At the ML-r²SCAN level, rhombohedral Tc4Sc4C7 in R3m shows a predicted band gap Eg of 0.00 eV.
At the ML-r²SCAN level, orthorhombic In4IrRhSc2 in Amm2 shows a predicted band gap Eg of 0.00 eV.